Values estimated by a neural network for real and hypothetical materials:

monoclinic Rb₄PdO₄ (C2/m), neutral missing O atom (v_O), O-rich chemical potentials by ML-r2SCAN -> ΔEf 1.5 eV